LaOs2/gallium arsenide (100) interface; ML-r²SCAN with HSE06 band edges (remark: this method failed a lab check); electron barrier: 0.36 eV
rhombohedral CoTiO3 (R3c); ML-HSE06; electronic permittivity: 5.47
cubic Ca4SeS3 (Pm-3m), at 300 K; ML-r²SCAN+rVV10; isotopically pure lattice thermal conductivity: 14.4 W/(m K)
monoclinic Ag5SF5 (C2/m); ML-r2SCAN; plasma frequency: 2.06 eV
orthorhombic Ra2ZnRhO5 (Cmc21); ML-r2SCAN; estimated band gap: 0.16 eV
interface between crystalline MoAlC2 and zirconia, interfacial oxygen 2 nm⁻²; ML-r2SCAN (remark: a learned potential made the glass); unrelaxed work of separation: 3.47 J/m²
β-In0.5Al1.5O3–β-Ga1.25Al0.75O3 heterointerface, strained to β-Al0.75In0.5Ga0.75O3 (001); an ML model of a dielectric-dependent hybrid+SOC (remark: this method failed a lab check); electron barrier from the first layer into the second: -0.25 eV
a-(In2O3)0.639(SnO2)0.246(WO3)0.115; ML-r²SCAN+rVV10 (remark: a learned potential made the glass); Young's modulus: 105 GPa